Crystal; Symmetry; Case; Functional; Remark; Result
monoclinic LaTaO₄; P2₁/c; (100) face; ML-r²SCAN; -; ionisation energy 6.26 eV
LiYGe; Pnma; -; ML-r²SCAN; -; predicted band gap 0.00 eV
GaN(0001̄) covered by Sc₃FeC₄; -; -; ML-r²SCAN; -; interfacial energy 0.15 J/m²
tetragonal CaBi₂O₆; P4₂/mnm; -; ML-r²SCAN; without LO-TO splitting; highest Γ-point phonon frequency 665 cm-1
TlGdSe2; R-3m; (0001) surface, from the bulk band edges; ML-r2SCAN+rVV10; -; ionisation energy 3.73 eV
triclinic Na₂CeScAgS₅; P1̄; -; ML-r2SCANh; -; ε_s 19.4
trigonal Lu₂Ti₅InSn₄; P3̄m1; -; ML-r²SCAN; -; bulk modulus K 93 GPa
K3RbSr2Np4O14; C2/m; -; ML-r²SCAN; -; hole effective mass m_h* 10.5 m₀